| compound | symmetry | system | theory | result |
|---|---|---|---|---|
| Ca2MgBeTe4 | Amm2, No. 38 | - | ML-r²SCAN+rVV10 | compressional wave velocity 3.9 km s⁻¹ |
| HfPd3Rh4 | Im-3m, No. 229 | - | ML-r2SCAN | ratio of absorption cross-section to particle volume for a small sphere suspended in water at wavelengths of 400 to 700 nm 13 μm²/μm³ |
| ScGe2TaO8 | I-4m2, No. 119 | - | ML-r2SCAN | Poisson's coefficient ν 0.31 |
| CdCl2 | R-3m, No. 166 | - | ML-r²SCAN+U+rVV10 shifted to the HSE06 gap | estimated absorption onset relative to the band gap 0.29 eV |
| SrAgAl4 | Pmma, No. 51 | - | ML-r2SCAN | Poisson's coefficient ν 0.25 |
| K5CeNiO6 | P-1, No. 2 | - | ML-r2SCAN | stiffness matrix element C12 31 GPa |
| YRhNPd | F-43m, No. 216 | - | ML-r2SCAN | density of states at the Fermi level with spin-orbit coupling 0.61 per eV per atom |
| Mn3As4O6F6 | R3, No. 146 | - | ML-r²SCAN+U | specific isochoric heat capacity c_v at T = 298 K 0.58 kJ/(kg K) |
| Sr2B2Ir4Pd7Rh | P6_3mc, No. 186 | - | ML-r2SCAN | 550 nm reflectance 58 % |
| In14Ga3Fe2Pd5 | Amm2, No. 38 | - | ML-r2SCAN | optical dielectric constant (imaginary part, 633 nm) 29 |
| Fr7Te4O4F15 | C2, No. 5 | - | ML-r2SCAN | effective electron mass in the c direction 3 m_0 |
| SrLi2Al2 | P4/nmm, No. 129 | - | ML-r2SCAN | stiffness matrix element C44 26 GPa |
| Ca3MgTi2O8 | P2_1/c, No. 14 | - | ML-r2SCAN | r2SCAN-calculated gap in the absence of spin-orbit effects 4.5 eV |
| Ti5Al4 | C2/c, No. 15 | neutral aluminum vacancy defect (VAl), aluminum-rich environment | ML-r2SCAN | E_f (unrelaxed) 2.6 eV |
| Y2Sc3Pt4 | P2_1/c, No. 14 | - | ML-r2SCAN | reflectance at the dip minimum 35 % |
| Ti15Cr2Ga3N10 | R3c, No. 161 | - | ML-r2SCAN | interband contribution to ε_2 at 2 eV 22 |
| Fe3Pt3Mg2 | Immm, No. 71 | - | ML-r2SCAN | normalized volume derivative of the magnetic moment, (V/M)(dM/dV) 0.4 |
| EuNi2P4 | Fddd, No. 70 | - | ML-r2SCAN | atomisation energy per atom including spin-orbit effects 4.4 eV atom⁻¹ |
| Ce3Al10GaNi4Rh | P-62m, No. 189 | - | ML-r2SCAN | min. plasma freq. 1.6 eV |
| Tb8Co2Pt3 | C2/m, No. 12 | - | ML-r2SCAN | density of states at the Fermi level 0.67 per eV per atom |
| MnRu2TeO6 | R3 | - | ML-r²SCAN shifted to the HSE06 gap | n(E ⊥ c) at 589 nm 3.5 |
| Y3RuGa3Sn2 | P-62m, No. 189 | - | ML-r2SCAN | real relative permittivity (n² − k²) at 633 nm 11 |
| BaSr5HfRuO10 | R3 | at 300 K | ML-r2SCAN | median mean free path of heat-carrying phonons 30 nm |
| BaLa2Ga6 | P6/mmm, No. 191 | - | ML-r2SCAN | D_calc 6.1 g/cm^3 |